Properties predicted by machine learning for materials that may not exist

When strontium calcium vanadium oxide (SrCa$_3$V$_4$O$_{12}$) (Pm) is calculated with ML-r2SCAN+U, the mean electron mass is 1.18 m_e. When calcium gallium phosphide (Ca$_5$Ga$_2$P$_6$) (Pbam) is calculated with ML-DFT-r2SCAN, the mean electron mass is 0.38 m_e.